A fitted model's guesses for known or invented materials (not first-principles results):

Calculations on amorphous Si75B25 oxynitride with 17% N with ML-r2SCAN+rVV10 (remark: a learned potential made the glass) yield a modulus of elasticity in tension of 73 GPa.

With ML-r2SCAN, quasi-harmonic to first order, we obtain for TiV2C2 (R-3m, No. 166) a direction-averaged linear expansion coefficient αL(300 K) computed with the r2SCAN functional of 5.3 ppm/K.